Machine-learning estimates, not calculations

We ran surrogate HSE06 on a defect pair of In replacing Ga and interstitial C in alpha-GaN (remark: shallow levels aren't counted) and found that its (0/-1) acceptor level below the conduction band is 0.25 eV. When a defect pair of Lu replacing Si and interstitial K in α-quartz SiO2 (No. 154) is calculated with ML-HSE06, the association energy (positive if bound) for (Lu_Si-K_i)^-2 from Lu_Si^-1 + K_i^-1 is -0.07 eV. When Nb on Zr's site next to Ni on Zr's site in monoclinic ZrO2 (P21/c) is calculated with ML-predicted HSE06, the association energy (positive if bound) for neutral defects is 2.56 eV. When a defect pair of N replacing O and a Hf vacancy in monoclinic HfO2 is calculated with surrogate HSE06, the association energy (positive if bound) for Fermi energy at mid-gap is 0.1 eV. When O migration by the vacancy mechanism in AlAs (F-43m) (zinc-blende, on As's site, paired with a vacancy of As, charge -2) is calculated with ML-HSE06, the migration barrier is 2.7 eV. We ran estimated r2SCAN on Ca migration by the interstitial mechanism in LaAlO3 (R-3c) (rhombohedral, charge +2) and found that its migration barrier is 1.57 eV. We ran ML-HSE06 on a defect pair of F replacing O and N replacing O in ceria (CeO2) and found that its association energy (positive if bound) for Fermi energy at mid-gap is 0.28 eV. We ran surrogate HSE06 on a defect pair of Sc replacing W and Ta replacing W in tungstenite (WS2) (No. 194) and found that its association energy (positive if bound) for Fermi energy at mid-gap is -0.73 eV. We ran ML-predicted HSE06 on a defect pair of Ga replacing Ti and interstitial Ni in rutile TiO2 (remark: shallow levels aren't counted) and found that its (+2/+1) double donor level above the valence band is 0.29 eV. When a defect pair of P replacing Te and W replacing Cd in zincblende CdTe is calculated with ML-HSE06, the association energy (positive if bound) for (P_Te-W_Cd)^-1 from P_Te^-1 + W_Cd^0 is 0.23 eV. When a defect pair of an O antisite on the Al site and an O vacancy in corundum (Al2O3) is calculated with estimated HSE06 (remark: shallow levels aren't counted), the (+2/+1) double donor level above the valence band is 2.56 eV. When a defect pair of N replacing O and Ti replacing Zn in wurtzite ZnO (No. 186) is calculated with estimated HSE06, the association energy (positive if bound) for Fermi energy at the valence band edge is -1.15 eV.